compound & space group & system & method & remark & result \\
\hline
Sc$_{5}$Nb$_{3}$Zn$_{2}$S$_{14}$ & P6$_{3}$22 & - & ML-HSE & - & optical permittivity ε$_{opt}$ 9.1 \\
CuSc3O5 & P-1 & at 300 K & ML-r2SCAN+U & - & isotopically pure κ$_{ph}$ 7.0 W/(m·K) \\
Pt$_{3}$Si/BeTe(001) & - & - & ML-r²SCAN & - & γ$_{int}$ 0.66 J/m2 \\
amorphous Al57La26Sr17 oxide & - & - & ML-r2SCAN+rVV10 & a learned potential made the glass & tensile modulus 90 GPa \\
a-SiO$_{2}$/a-HfO$_{2}$ interface with Sm–Nb oxide interlayer (cation ratio 50:50) & - & - & ML-r²SCAN & a learned potential made the glass; this method failed a lab check; the HfO2 is largely crystalline & ΔV$_{th}$ -0.255 V \\
Ra$_{2}$C$_{7}$O & C2/m & - & ML-r²SCAN & - & compression modulus 93 GPa \\
CsK$_{8}$GaP$_{2}$O$_{12}$ & P1 & - & ML-r²SCAN & - & static dielectric constant 7.9 \\
trigonal Sc$_{2}$C(0001)/tetragonal Bi$_{2}$O$_{2}$Te(103) junction & - & - & ML-r2SCAN+rVV10 & this method failed a lab check & W$_{sep}$ 3.35 J/m2 \\